# ML estimates for materials that may not exist (not calculations)

At the ML-r²SCAN + SOC level, CsHfCuGeTe4 (P21/c) shows a conduction band spin splitting parameter α_c of 0.000 eV Å.
According to ML-r²SCAN + SOC, RaGeF6 (R-3) has a conduction band spin splitting parameter α_c of 0.000 eV Å.
At the ML-r²SCAN + SOC level, AlSiCN (P3m1) shows a conduction band spin splitting parameter α_c of 0.040 eV Å.
At the ML-r²SCAN + SOC level, SrY2Ge3O10 (P21/m) shows a conduction band spin splitting parameter α_c of 0.000 eV Å.